Learned estimates of DFT results for real and hypothetical materials

Formula, Space group, Functional, Absorption cross section per unit volume of a small sphere in water from 400 to 700 nm [μm²/μm³]
Ba2CuSn2Sb2Te3, P-3m1, ML-DFT-r2SCAN, 11.6